Surrogate-model predictions

ML-predicted r2SCAN+rVV10 predicts that rubidium chloride (100) on top of tantalum oxynitride (11-1) has an interface separation energy of 0.4 J/m².
ML-predicted r2SCAN+rVV10 gives MgPd (111) on top of ruthenium diboride (001) an interface separation energy of 3.1 J/m².
ML-predicted r2SCAN+rVV10 predicts that Nb3Se4 (10-10) on top of copper(I) bromide (110) (remark: this method failed a lab check: work of separation) has an interface separation energy of 0.8 J/m².
ML-predicted r2SCAN+rVV10 predicts that indium bismuthide (102) on top of scandium trialuminide (111) has an interface separation energy of 1.1 J/m².